According to ML-r²SCAN+rVV10, RhBr3 (211) in Im-3 has an E_vac − E_VBM of 6.41 eV.